The numbers that follow are not calculations or measurements: all are machine-learned estimates of what the specified method would give. Some random noise has been added.

Here the relaxed separation energy per unit area for a layer of AgMg(110) on a substrate of LaScO3(100) (orthorhombic perovskite structure) with a sheet density of 5.5e14 C atoms per cm² sandwiched between them (remark: this method failed a lab check: a work of adhesion's change between two substrates) is given by estimated r2SCAN+rVV10 as 1.2 J/m².
The estimated r2SCAN prediction for the relaxed work of separation of TiN(001)/MoSi2(001) (molybdenum disilicide structure) with F at a dose of 1.5e15 cm^-2 between film and substrate (remark: not checked against measurements) is about 0.9 J/m2.
Method: estimated r2SCAN; property: solute segregation energy (energy with the dopant at its preferred interface site less that with it in the semiconductor); structure: a single Be atom replacing Si at the boundary between SiGe(110) and a film of RuO2 (rutile type) (remark: an idealized interface); value: about -2.4 eV.
Applied to Y2SiO5(001) (X2 oxyorthosilicate structure) coated with Ni(001), with S impurities at 6.2e14 cm⁻² at the boundary (remark: this method failed a lab check: a work of adhesion's change between two substrates), estimated r2SCAN+rVV10 gives the separation energy per unit area (after relaxation, impurity kept on the side that minimizes the energy) as 0.7 J/m2.
What does estimated r2SCAN give for the segregation energy of an interface between amorphous La0.8Si0.2O1.6 and Si(001) containing a single Mo interstitial (remark: an idealized interface; a learned potential made the glass)? about 0.08 eV.
Estimated HSE06 | C at a site normally held by Si adjacent to Au at a site normally held by Si in Si | pair binding strength (energy by which the neutral pair lies below its separate neutral constituents) | about 0.2 eV
Our estimated HSE06 estimate of the binding energy (neutral pair relative to its separate neutral parts, positive if bound) for the nearest-neighbour pair of an interstitial Na atom and the La_C substitutional defect in diamond is about 4.74 eV.
We report the estimated HSE06 pair binding energy for a pair of adjacent defects in InP (F-43m) comprising interstitial Ta and a single N interstitial (remark: all defects neutral) as about 2.9 eV.
For the 1NN complex of the Fe-on-Si substitution with interstitial Pt in Si (Fd-3m) (remark: all defects neutral), the defect-pair binding energy expected from estimated HSE06 is about 1.6 eV.
The segregation energy (best interface site versus semiconductor bulk, negative values favour pile-up) that estimated r2SCAN assigns to the LaSi (FeB type)/Ge(001) interface with one Cu atom in an interstitial position (remark: an idealized interface) is -1.2 eV.
If estimated HSE06 is used for the defect formed when the Zn monovacancy captures the Mn_i defect in ZnO (P63mc), the resulting defect binding energy (pair and separate parts all uncharged, positive means bound) is 6.82 eV.
The estimated HSE06 value of the interstitial trapping energy for the Cr interstitial bound to a monovacancy with two S substituted in its first shell in silicon (remark: all defects neutral) is about 1.6 eV.
In the case of a defect pair in silicon with one Au atom in an interstitial position next to a single O atom replacing Si, the neutral-pair binding energy from estimated HSE06 is 2.3 eV.
Density functional theory with estimated r2SCAN puts the segregation energy per dopant atom for Al at an interstitial site at an interface site in the Lu5Si3/Ge(001) stack (remark: an idealized interface) at about -3.08 eV.
We consider S on the N sublattice and interstitial B on neighbouring sites in Si3N4 (P63/m), for which the estimated HSE06 defect binding energy (pair and separate parts all uncharged, positive means bound) is 0.82 eV.
Using estimated HSE06, we find that the pairing energy (isolated neutral defects minus neutral pair, positive if bound) for AlAs containing Cu at an interstitial site and a single Te atom replacing As as nearest neighbours is about 0.5 eV.
